# Predictions of a model fitted to DFT for materials that may not exist

BeGeAs2 [I-42d] / ML-r2SCAN meta-GGA / electron effective mass: 0.35 m₀